Rb₂PbO₂ (space group No. 139) was studied in ML-DD-r2SCANH with spin-orbit coupling, where its estimated band gap equals 4.06 eV.
Within ML-HSE06, Ti3CoIr2 (space group P4/mmm) is found to have an estimated band gap of 0.00 eV.
GdNbSiN₄ (space group No. 70) was studied in ML-PBE0, where its estimated band gap equals 2.97 eV.
Within ML-HSE06, LiSbTeS (space group No. 156) is found to have an estimated band gap of 1.44 eV.
Within an ML model of an optimally tuned hybrid with spin-orbit coupling, Hf2TiO6 (space group P-1) is found to have an estimated band gap of 5.37 eV.
HgWNF₅ (space group No. 33) was studied in ML-HSE06, where its estimated band gap equals 4.68 eV.
Within ML-HSE06, NaAlS₂ (space group No. 38) is found to have an estimated band gap of 3.70 eV.
LiMgIn₃P₄ (space group No. 23) was studied in ML-HSE06, where its estimated band gap equals 1.79 eV.
PrIrPt (space group No. 216) was studied in ML-HSE06 (remark: 4f levels left out), where its estimated band gap equals 0.00 eV.
Zr₅Ta₅Cr₆Ga₄O₄₀ (space group No. 65) was studied in ML-HSE06, where its estimated band gap equals 0.79 eV.
Li₂WO₄·H₂O (space group No. 9) was studied in ML-HSE06, where its estimated band gap equals 6.92 eV.
Zn₂Co₄Ni₂PdO₁₂ (space group No. 227) was studied in ML-HSE06, where its estimated band gap equals 2.76 eV.
Th₃TiSb₅ (space group No. 193) was studied in ML-HSE06, where its estimated band gap equals 0.00 eV.
Fr₂NaAcCl₆ (space group No. 225) was studied in ML-HSE06, where its estimated band gap equals 6.42 eV.
Ba₄As₂Te (space group No. 9) was studied in ML-HSE06, where its estimated band gap equals 1.76 eV.
Within ML-HSE06, Cs₂KRh(CN)₆ (space group No. 14) is found to have an estimated band gap of 7.10 eV.